film of InN(0001)A (P63mc) on PbCl2(100) (Pnma) by ML-r2SCAN+rVV10 (remark: this method failed a lab check) => interface separation energy 1.2 J/m²
film of NbAu2(10-11) (P6/mmm) on HfSi(110) (Pnma) by ML-r2SCAN+rVV10 (remark: this method failed a lab check) => interface separation energy 3.1 J/m²
P42/mnm MoO2(101) on Fm-3m MgO(100) by ML-r2SCAN+rVV10 (remark: this method failed a lab check) => interface separation energy 1.7 J/m²
film of PbS(100) (Fm-3m) on InPO4(011) (Cmcm) by ML-r2SCAN+rVV10 (remark: this method failed a lab check) => interface separation energy 0.7 J/m²
P63/mmc RhTe(10-11) on R-3m Sr3V2O8(01-12), fit 2 by ML-r2SCAN+rVV10 (remark: this method failed a lab check) => interface separation energy 0.6 J/m²
film of HfZrO4(110) (P-1) [baddeleyite (110)] on HoNbO4(010) (C2/c) by ML-r2SCAN+rVV10 (remark: this method failed a lab check) => interface separation energy 1.5 J/m²
film of BeS(110) (F-43m) on AlInP2(112) (P-4m2) [zincblende (110)] by ML-r2SCAN+rVV10 (remark: this method failed a lab check) => interface separation energy 0.5 J/m²
Pmn21 Ag3AsS4(010) on P-3m1 Sm2O2S(01-11), fit 2 by ML-r2SCAN+rVV10 (remark: this method failed a lab check) => interface separation energy 0.6 J/m²